Formula	Symmetry	Method	Estimated band-gap energy [eV]
Tl2ZrO5	Pnma	an ML model of an optimally tuned hybrid with spin-orbit coupling	1.7
CsNaCaF4	I4mm	ML-DFT-HSE06	7.9